# Output of a DFT surrogate for possibly hypothetical materials (not calculations)

ML-r2SCAN+rVV10 gives a CuZn (110)/NbB (111) (CrB type) stack a spacing of 1.82 Å.
ML-r2SCAN+rVV10 shifted to the HSE06 gap predicts that CsInAu₂Se₂ (Amm2, no. 38) has an onset of direct absorption at 1 per μm of 2.16 eV.